Estimates, from a fitted model

# ML-estimated lattice constant a [Å]; ML-estimated Debye characteristic temperature [K]; ML-estimated average atomic volume [Å³]
Ce3GeN (Pm-3m, cubic): 4.983 258 23